ZnTiO3(0001) [R-3] covered by DyH2(111) [Fm-3m] / ML-r²SCAN+rVV10 (remark: this method failed a lab check) / work of separation: 1.54 J m-2
(11-3) InAlO3 surface (P21/c) / ML-r²SCAN+rVV10 / ionization potential: 6.78 eV
interface of SrTiO3 with BiScxIn1−xO3 (x = 0.75), pseudomorphic on La0.5Bi0.5Al0.25In0.75O3(001) / an ML model of a dielectric-dependent hybrid + spin-orbit coupling (remark: this method failed a lab check) / band offset CBM(second layer) − CBM(first layer): 0.69 eV
PbSi4Te4Se (R3m), temperature: 300 / ML-r2SCAN meta-GGA / direction-averaged phonon thermal conductivity of the isotopically pure crystal at room temperature from the Boltzmann transport equation with r2SCAN: 1.57 W/mK
Ag2CdSiTeS3 (Cm) / ML-r²SCAN+rVV10, without spin-orbit coupling, averaged at 300 K, over all directions / average hole effective mass: 0.82 m₀
amorphous Zr0.8Ti0.2O1.22N0.52 on 4H-SiC / ML-r²SCAN with hybrid band edges (remark: a learned potential made the glass; this method failed a lab check) / conduction band discontinuity (barrier for electrons): -0.55 eV
Au7GaBi2 (P-4m2), (001) surface / ML-r2SCAN meta-GGA / E_vac − E_F: 4.35 eV
Y6GeSb2Bi3 (P-3) / ML-r²SCAN+rVV10 / ΔH_f: -1.16 eV atom⁻¹
Sr5Sn3Ge2Se15 (Pnma), neutral Se vacancy, Se-rich / ML-r2SCAN meta-GGA / formation energy: 0.89 eV
Ba2BiSbO6(11-20) [R-3] covered by CdO(100) [Fm-3m] / ML-r²SCAN+rVV10 (remark: this method failed a lab check) / work of separation: 0.90 J m-2
ordered Sn0.75Ge0.25O2 (Immm), H_i center / an ML model of the study of a defect (r²SCAN, against HSE06's band edges) (remark: further charges may be stable) / defect formation energy at mid-gap under the most favorable growth conditions: -0.49 eV
KLiBeH4 (P63) / ML-HSE06 hybrid DFT / predicted VBM–CBM gap: 6.00 eV